ML estimates (not first-principles results):

We ran ML-HSE06 + spin-orbit coupling on InGaP (In content 81.25%)/AlSbP (P content 43.75%) grown on GaAs(001) (remark: this method failed a lab check) and found that its Ev(In0.8125Ga0.1875P) - Ev(AlSb0.5625P0.4375) is -0.45 eV.
We ran ML-HSE06 + spin-orbit coupling on MgSe/AlAsSb (Sb content 56.25%) grown on GaSb(001) (remark: this method failed a lab check) and found that its Ev(MgSe) - Ev(AlAs0.4375Sb0.5625) is -1.95 eV.